Estimates, from a fitted model

ML-estimated fundamental band gap [eV]:
Na2CdGeS4 (Pna21), 3.0
CsNb3Se2O12 (P-3m1, no. 164), 3.5
K0.06Na0.94SnP, 1.0
Na0.05K0.95InSnS4, 2.5
Bi2Ge2O4Se, 1.6
LiSbBr4, 2.9
Sr2Ti0.85Ir0.15O4 (I4/mmm), 1.7
Pr3In9Pt2S20, 1.4